| compound | space group | case | method | remark | result |
|---|---|---|---|---|---|
| MgAl$_{2}$C$_{2}$(10-11) grown on WSe$_{2}$(0001) | - | - | ML-r2SCAN+rVV10 with HSE06 band edges | - | valence-band edge of MgAl$_{2}$C$_{2}$ above that of WSe$_{2}$ 0.95 eV |
| Sr$_{3}$Ca$_{9}$Ga$_{2}$Ag$_{4}$ | No. 71 | - | ML-r²SCAN | - | bulk modulus 26.4 GPa |
| Cr/Cd$_{2}$SeTe(110) Schottky junction | - | - | ML-r²SCAN | - | areal energy density of the interface 1.69 J m-2 |
| K12TbLu3Ge8O28 | P63/mmc | - | ML-HSE06 | - | high-frequency dielectric constant ε$_{∞}$ 2.74 |
| Cd$_{6}$Te$_{5}$S | No. 156 | - | ML-HSE06 | - | predicted bandgap energy 1.20 eV |
| Zn$_{0.1875}$Mg$_{0.8125}$S$_{0.0625}$Se$_{0.9375}$/In$_{0.25}$Al$_{0.75}$As$_{0.75}$Sb$_{0.25}$ heterojunction, coherently strained to (001)-oriented InP | - | - | ML-HSE06 + SOC | this method failed a lab check | conduction-band edge of In$_{0.25}$Al$_{0.75}$As$_{0.75}$Sb$_{0.25}$ above that of Zn$_{0.1875}$Mg$_{0.8125}$S$_{0.0625}$Se$_{0.9375}$ 0.11 eV |
| OsP$_{2}$(010) grown on SrS$_{2}$(112) | - | - | ML-r2SCAN+rVV10 with HSE06 band edges | - | valence-band edge of OsP$_{2}$ above that of SrS$_{2}$ -0.36 eV |
| In$_{3}$Ga$_{3}$TePo$_{5}$Cl$_{6}$ | No. 1 | - | ML-HSE06 | - | formation energy -0.74 eV per atom |
| TaCo$_{2}$Ga/ZnSe(001) Schottky junction | - | - | ML-r²SCAN | - | areal energy density of the interface 1.58 J m-2 |
| SrSc$_{3}$Mg$_{2}$ | No. 187 | - | ML-r2SCAN+rVV10 | - | bulk modulus 37.2 GPa |
| Al$_{2}$PbAs$_{2}$ | No. 166 | - | ML-r2SCAN+rVV10 | - | predicted bandgap energy 0.00 eV |
| LaInB$_{12}$ | No. 225 | - | ML-r²SCAN | - | predicted bandgap energy 0.00 eV |
| P-3m1 TiS2(0001) on Pm-3m CsPbBr3(100) | - | - | ML-r2SCAN+rVV10 with HSE06 band edges | - | valence-band edge of TiS$_{2}$ above that of CsPbBr$_{3}$ -0.81 eV |
| Ta$_{3}$Zn$_{14}$Co$_{7}$ | No. 83 | one zinc and one tantalum atom with their lattice sites swapped, charge: 0 | ML-r²SCAN | - | E$_{f}$ (close antisite pair) 0.98 eV |
| Ta5Sb4 on 3C-SiC(001) | - | - | ML-r²SCAN | - | areal energy density of the interface 2.06 J m-2 |
| Ti3TaAl8 | Imm2 | - | ML-r²SCAN | - | formation energy -0.39 eV per atom |